an ML model of the study of a defect (r2SCAN+rVV10, against HSE06's band edges) gives an antimony-for-tellurium substitution (Sb_{Te}) in Be4Al6Zn4Te5Se12 in I-4m2, #119 (remark: further charges may be stable) a defect formation enthalpy at mid-gap EF under the growth conditions most favourable to the defect of 0.8 eV.